Estimates from a network trained on simulations (not calculations)

With ML-r2SCAN, we obtain for the (100) face of iron phosphate (FePO4) (space group I4_1/amd) a valence band maximum below the vacuum level of 7.93 eV.
Calculations on the (001) surface of ThSrSe3 (space group P21/m) with ML-r2SCAN+D4 yield a valence band maximum below the vacuum level of 5.32 eV.
With ML-r2SCAN+rVV10, we obtain for the (010) face of CsLiSc2O4 (space group Pc) a valence band maximum below the vacuum level of 4.46 eV.
With ML-r2SCAN, we obtain for the (13-41) face of Gd3RuO6 (space group R-3) a valence band maximum below the vacuum level of 3.58 eV.
Calculations on the (10-1) surface of Ca2GaPN4 (space group P21/m) with ML-r2SCAN yield a valence band maximum below the vacuum level of 3.13 eV.
Calculations on the (010) surface of La4Si3O12 (space group P-1) with ML-r2SCAN yield a valence band maximum below the vacuum level of 6.21 eV.
Calculations on the (11-20) surface of ScGa2N3 (space group R3m) with ML-r2SCAN yield a valence band maximum below the vacuum level of 4.80 eV.
With ML-r2SCAN+rVV10, we obtain for the (11-20) face of AsSiTe3 (space group R-3) a valence band maximum below the vacuum level of 5.06 eV.
Calculations on the (11-1) surface of Sr2(O2)F2 (space group C2/m) with ML-r2SCAN yield a valence band maximum below the vacuum level of 4.87 eV.
With ML-r2SCAN, we obtain for the (10-12) surface of BaTb2Ir2H12Te (space group P-3m1) (remark: 4f levels left out) a valence band maximum below the vacuum level of 5.23 eV.
Calculations on the (10-11) face of CsBeP (space group P6_3/mmc) with ML-r2SCAN yield a valence band maximum below the vacuum level of 2.38 eV.
Calculations on the (111) face of NaYbIrH6 (space group F-43m) with ML-r2SCAN yield a valence band maximum below the vacuum level of 2.19 eV.
With ML-r2SCAN, we obtain for the (110) surface of BaGeAs2 (space group I-42d) a valence band maximum below the vacuum level of 3.74 eV.
With ML-r2SCAN, we obtain for the (110) surface of Na2GeOS2 (space group Cmc21) a valence band maximum below the vacuum level of 5.62 eV.
Calculations on the (10-11) face of HgAlAsS (space group R3m) with ML-r2SCAN+rVV10 yield a valence band maximum below the vacuum level of 5.67 eV.
Calculations on the (100) face of La2Re2O7 (space group Fd-3m) with ML-r2SCAN yield a valence band maximum below the vacuum level of 2.42 eV.